A fitted model's guesses for materials that may not exist (not calculations):

We ran ML-r2SCAN on the Rh/β-Ga₂O₃(100) contact and found that its specific interface energy γi is 2.51 J/m².

We ran ML-r2SCANh on K₂O₆PbSc₂ (C2/m, no. 12) and found that its static k value is 11.7.